ML-r2SCAN+rVV10 gives AlNaFr2Sb2 [Ibam, orthorhombic] (remark: without LO-TO splitting) a highest Γ-point phonon frequency of 279 1/cm.